monolayer WSSe (Se side down) on CoSi2(110)
functional: ML-r2SCAN+rVV10
Wad (unrelaxed): 0.45 J m-2

LaK6Sb3 (P4mm), temperature: 300
functional: ML-r²SCAN
Tr(κL)/3 of the isotopically pure material at 300 K (BTE, r2SCAN functional): 0.58 W m-1 K-1

InP/Ga0.25In0.75As heterojunction on a (110) InAs substrate
functional: ML-HSE06 + spin-orbit coupling
remark: this method failed a lab check
conduction band discontinuity ΔEc (positive if higher in In0.75Ga0.25As): -0.36 eV

B16Li61Se23 glass
functional: ML-r2SCAN+rVV10
remark: a learned potential made the glass
elastic modulus: 44.3 GPa

monolayer WSSe (Se side down) on PdTe2
functional: ML-r2SCAN+rVV10 with HSE06 band edges
remark: this method failed a lab check
electron injection barrier: 1.37 eV

a-HfO2 with a largely disordered LuLa metal gate
functional: ML-r²SCAN
remark: a learned potential made the glass; this method failed a lab check
effective metal work function: 3.35 eV

ML Bi2Se3/MoSi2(110) interface
functional: ML-r2SCAN+rVV10
Wad (unrelaxed): 1.21 J m-2

BeMg2N2 (P63/mmc)
functional: ML-HSE06
predicted bandgap energy: 2.60 eV

a-SiO2 with a Pt3Y metal gate
functional: ML-r²SCAN
remark: a learned potential made the glass
W_sep (unrelaxed): 1.16 J m-2

AlP0.0625As0.9375/GaSb0.4375As0.5625 heterojunction on a (001) InP substrate
functional: ML-HSE06 + spin-orbit coupling
remark: this method failed a lab check
conduction band discontinuity ΔEc (positive if higher in GaAs0.5625Sb0.4375): -0.12 eV

amorphous W67P20Al13 oxide
functional: ML-r2SCAN with HSE06's shift
remark: a learned potential made the glass; this method failed a lab check
predicted Tauc-plot optical bandgap: 4.14 eV

Lu3Si5/Ga2AsP(001) Schottky junction
functional: ML-r²SCAN
interfacial energy per unit area (γ_int): 0.04 J m-2

Y2AgZn2 (P-421m)
functional: ML-r²SCAN
bulk modulus: 71 GPa

P63mc InN(11-20) on P63/mmc CuS(0001)
functional: ML-r2SCAN+rVV10
remark: this method failed a lab check
work of separation per unit area: 1.49 J m-2

SiP (Cmc21), substitutional C impurity at the P site
functional: ML-r2SCAN+rVV10 with HSE06 band edges
remark: further charges may be stable
acceptor ionization energy (-1/0): 0.69 eV

Rb2Cu2TeS4 (P42/mcm)
functional: ML-r2SCAN+rVV10
G: 15.7 GPa